Compound & Space group & System & Method & Remark & Result \\
\hline
amorphous As15Ge10Se75 & - & - & ML-HSE06 & a learned potential made the glass & predicted E$_g$ excluding tail states 2.29 eV \\
NiMgF$_4$ & Cmc2$_1$ & magnesium vacancy ($\mathrm{V_{Mg}}$) diffusion, ion charge: 2, path: the easiest & ML-r²SCAN+U on a learned potential's paths & - & migration energy 1.22 eV \\
Fe$_2$Ca$_2$LiN$_3$ & C2/c & neutral calcium vacancy, Ca-rich & ML-r2SCAN & - & defect formation energy 3.61 eV \\
Y$_3$Os deposited on a-ZrO$_2$ & - & - & ML-r2SCAN & a learned potential made the glass & ideal work of separation with unrelaxed surfaces 3.98 J/m2 \\
MgBe2Te3 & Cmc21 & - & ML-r²SCAN and r²SCAN+rVV10 & - & high-frequency dielectric constant ε$_∞$ 6.27 \\
CoNbB$_{12}$As$_2$ & Amm2 & - & ML-GW (G₀W₀@r²SCAN) & - & predicted band gap 0.85 eV \\
Zn(0001) coating on CaWO$_4$(001) & - & - & ML-r²SCAN+rVV10 & this method failed a lab check & W$_{sep}$ 0.35 J/m2 \\
PdTlKBrCl$_3$ & Amm2 & - & ML-r²SCAN+rVV10 & - & bulk modulus B$_0$ 18.5 GPa \\
MoNi$_3$Gd$_2$Se$_4$O$_5$ (010) surface & Pnma & - & ML-r2SCAN & - & ionisation energy 5.36 eV \\
Ca(111) coating on NaTaO$_3$(120) & - & - & ML-r²SCAN+rVV10 with HSE06 band edges & - & n-type barrier height -0.24 eV \\
MnCu$_2$Sb & P4/mmm & antimony vacancy ($\mathrm{V_{Sb}}$) diffusion, path: the easiest & ML-r²SCAN on a learned potential's paths & - & migration energy 0.67 eV \\
Sr(ClO$_3$)$_2$ (strontium chlorate) & Fdd2 & - & ML-r2SCAN & - & effective hole mass 9.5 m_e \\
ZnGeN$_2$ (zinc germanium nitride) & Pna2$_1$ & nitrogen self-interstitial & ML-r²SCAN with HSE06 band edges & further charges may be stable & trap level E$_t$ − E$_v$ (+/0) 1.70 eV \\
UNa$_2$Sb$_2$S$_6$ & P4$_2$/mnm & - & ML-r²SCAN+rVV10 & - & CBM effective mass 12.1 m_e \\
a-TeZnO$_x$ (Te:Zn = 72:28) & - & - & ML-r2SCAN & a learned potential made the glass & static relative permittivity 18.6 \\
SrHgS$_2$ & C2/m & - & ML-r2SCAN & - & effective hole mass 1.21 m_e \\